Approximate values: calculated results with some random noise added.

Approximate r2SCAN+rVV10 with HSE06 band edges predicts the electron barrier from Sr$_{3}$BiN into AlSb for F-43m AlSb(110) on Pm-3m Sr3BiN(110) to be about -0.10 eV.
The approximate r2SCAN+rVV10 with HSE06 band edges value of the electron barrier from MgGeAs$_{2}$ into BaTiO$_{3}$ for Amm2 BaTiO3(100) on I-42d MgGeAs2(100) is about -0.86 eV.
Going by approximate r2SCAN+rVV10 with HSE06 band edges, the electron barrier from CaP into GaN for hexagonal GaN(11$\bar{2}$0) on hexagonal CaP(10$\bar{1}$0) should be about 0.26 eV.
In approximate r2SCAN+rVV10 with HSE06 band edges, the electron barrier from ZrSiO$_{4}$ into LiI associated with NaCl-type LiI(110) on zircon-type ZrSiO$_{4}$(100) is 1.06 eV.
Note on tetragonal PbTiO$_{3}$(100) on hexagonal CdSe(0001)A: electron barrier from CdSe into PbTiO$_{3}$ with approximate r2SCAN+rVV10 with HSE06 band edges is about 0.52 eV.
The entry for tetragonal Cu$_{2}$S(101) on orthorhombic Sr$_{2}$Nb$_{2}$O$_{7}$(010) records the approximate r2SCAN+rVV10 with HSE06 band edges electron barrier from Sr$_{2}$Nb$_{2}$O$_{7}$ into Cu$_{2}$S as about -0.05 eV.
We consider C-type Lu$_{2}$Si$_{2}$O$_{7}$(110) on orthorhombic MoO$_{3}$(100), for which the approximate r2SCAN+rVV10 with HSE06 band edges electron barrier from MoO$_{3}$ into Lu$_{2}$Si$_{2}$O$_{7}$ is about 5.6 eV.
Within the approximate r2SCAN+rVV10 with HSE06 band edges approximation, the electron barrier from PtF$_{4}$ into PbTiO$_{3}$ for tetragonal PbTiO$_{3}$(100) on orthorhombic PtF$_{4}$(100) takes the value about -0.04 eV.
Approximate r2SCAN+rVV10 with HSE06 band edges electron barrier from ScF$_{3}$ into HfZrO$_{4}$ for triclinic HfZrO$_{4}$(101) [baddeleyite (-101)] on ReO3-type ScF$_{3}$(110): about 0.0 eV.
We report the approximate r2SCAN+rVV10 with HSE06 band edges electron barrier from BaZrN$_{2}$ into CuRhO$_{2}$ for rhombohedral CuRhO$_{2}$(01$\bar{1}$2) on tetragonal BaZrN$_{2}$(001) as -0.27 eV.
For a system consisting of orthorhombic CdP$_{2}$(110) on polar orthorhombic ZrO$_{2}$(210), the approximate r2SCAN+rVV10 with HSE06 band edges electron barrier from ZrO$_{2}$ into CdP$_{2}$ is -0.54 eV.
Approximate r2SCAN+rVV10 with HSE06 band edges electron barrier from Ag$_{3}$PS$_{4}$ into CaZn$_{2}$As$_{2}$ for trigonal CaZn$_{2}$As$_{2}$(10$\bar{1}$1) on orthorhombic Ag$_{3}$PS$_{4}$(010): about 0.5 eV.
Question: For tetragonal Bi$_{2}$O$_{2}$Te(101) on rhombohedral RbHoS$_{2}$(11$\bar{2}$0) (remark: 4f levels left out), what is the electron barrier from RbHoS$_{2}$ into Bi$_{2}$O$_{2}$Te in approximate r2SCAN+rVV10 with HSE06 band edges? Answer: -1.7 eV.
